Properties predicted by machine learning:

formula	functional	remark	electron barrier height [eV]
TiRe/Si(001) contact, with interfacial Zr	ML-r²SCAN with HSE06 band edges	this method failed a lab check	0.3
VNi₃/c-BN(110) contact	ML-r²SCAN with HSE06 band edges	this method failed a lab check	3.1